Surrogate-model predictions

Fm-3m Rh(110) on P-6m2 LiPd(10-10) / ML-predicted r2SCAN+rVV10 / work of interfacial separation: 3.41 J/m2
R-3m CdCl2(0001) on C2/m MgMoO4(110) / ML-predicted r2SCAN+rVV10 / work of interfacial separation: 0.22 J/m2
Zn(0001)/RbSmO2(10-11) interface / ML-predicted r2SCAN+rVV10 (remark: this method failed a lab check: work of separation) / work of interfacial separation: 0.53 J/m2
Ru5Si3(010)/TaRu(111) interface / ML-predicted r2SCAN+rVV10 / work of interfacial separation: 5.63 J/m2
Fm-3m Ir(100) on I-42d CdGeAs2(100) / ML-predicted r2SCAN+rVV10 (remark: this method failed a lab check: work of separation) / work of interfacial separation: 3.48 J/m2
ZrMo2(110)/KCl(110) interface / ML-predicted r2SCAN+rVV10 (remark: this method failed a lab check: work of separation) / work of interfacial separation: 0.79 J/m2
Co2B(110)/BeS(100) interface / ML-predicted r2SCAN+rVV10 (remark: this method failed a lab check: work of separation) / work of interfacial separation: 2.53 J/m2
YCu5(11-21)/Sc2Si2O7(110) interface / ML-predicted r2SCAN+rVV10 (remark: this method failed a lab check: work of separation) / work of interfacial separation: 1.08 J/m2